Machine-learning estimates, not calculations

Pm-3m NiAl(110) on R32 Ni3Se2(10-11) / ML-estimated r²SCAN+rVV10 / interfacial work of separation 1.81 J/m²
SrHg(111) [Pm-3m] on Sb₂Te₃(0001) [R-3m] / ML-estimated r²SCAN+rVV10 (remark: this method failed a lab check: work of separation) / interfacial work of separation 0.97 J/m²
KO(110) [Cmce] on ZnSiN₂(100) [Pna2₁] / ML-estimated r²SCAN+rVV10 / interfacial work of separation 2.06 J/m²
I4/mmm ZrAl3(001) on Fm-3m HgF2(100) / ML-estimated r²SCAN+rVV10 (remark: this method failed a lab check: work of separation) / interfacial work of separation 3.91 J/m²
Zr₂Ni(110) [I4/mcm] on Nb₅Se₄(110) [I4/m] / ML-estimated r²SCAN+rVV10 / interfacial work of separation 2.34 J/m²
PdSi(011) [Pnma] on CuAu(101) [P4/mmm] / ML-estimated r²SCAN+rVV10 / interfacial work of separation 2.42 J/m²
Pnma LaYO3(001) on P4/nmm AgLaOS(102) / ML-estimated r²SCAN+rVV10 / interfacial work of separation 1.03 J/m²
Al(100) [Fm-3m] on SrP(10-10) [P-62m] / ML-estimated r²SCAN+rVV10 (remark: this method failed a lab check: work of separation) / interfacial work of separation 1.25 J/m²
PdCoO₂(0001) [R-3m] on Pt₃Ge(101) [I4/mcm] / ML-estimated r²SCAN+rVV10 / interfacial work of separation 4.36 J/m²
Ga₂AsP(001) [P-4m2] [zincblende (100)] on Y₂MoO₆(100) [C2/c] / ML-estimated r²SCAN+rVV10 / interfacial work of separation 0.94 J/m²
TiTc(110) [Pm-3m] on AgInTe₂(110) [I-42d] / ML-estimated r²SCAN+rVV10 (remark: this method failed a lab check: work of separation) / interfacial work of separation 1.96 J/m²
P63/mmc Hf(0001) on I4/mcm AgAuF4(100) / ML-estimated r²SCAN+rVV10 (remark: this method failed a lab check: work of separation) / interfacial work of separation 7.09 J/m²
GeSe(001) [Pnma] on AlP(110) [F-43m] / ML-estimated r²SCAN+rVV10 / interfacial work of separation 0.74 J/m²
BaPdS₂(010) [Cmcm] on InGaN₂(110) [Pmc2₁] [wurtzite (10-10)] / ML-estimated r²SCAN+rVV10 / interfacial work of separation 1.6 J/m²
CuGaS₂(110) [I-42d] on KCl(110) [Fm-3m] / ML-estimated r²SCAN+rVV10 / interfacial work of separation 0.37 J/m²
CsAu(110) [Pm-3m] on BaZrN₂(001) [P4/nmm] / ML-estimated r²SCAN+rVV10 / interfacial work of separation 0.54 J/m²